Machine-learning estimates, not calculations

Ag(001) on B-ended TaB2(0001) (aluminium diboride structure) by estimated r2SCAN+rVV10 (remark: this method has passed no lab check, and failed one on pairs that react) → work of separation 2.23 J/m²
cubic LiI(100) with a tetragonal TiH₂(101) overlayer by estimated r2SCAN+rVV10 (remark: this method failed a lab check: work of separation) → work of separation 0.29 J/m²
La(001) on NiSi(011) (MnP structure) by estimated r2SCAN+rVV10 (remark: this method has passed no lab check, and failed one on pairs that react) → work of separation 3.06 J/m²
tetragonal BaAu₂O₄(100) with a hexagonal ZnO(10-10) overlayer by estimated r2SCAN+rVV10 → work of separation 1.68 J/m²
cubic RhSi(110) with a cubic CoSi₂(110) overlayer by estimated r2SCAN+rVV10 → work of separation 3.08 J/m²
Fm-3m HoAs(100) on I-42d CuInS2(110) by estimated r2SCAN+rVV10 (remark: this method failed a lab check: work of separation) → work of separation 0.87 J/m²
hcp Er(10-11) with a tetragonal TiAlN₂(001) [rock salt (100)] overlayer by estimated r2SCAN+rVV10 → work of separation 2.71 J/m²
cubic LiBr(110) with an A15 Nb₃Te(100) overlayer by estimated r2SCAN+rVV10 (remark: this method failed a lab check: work of separation) → work of separation 0.67 J/m²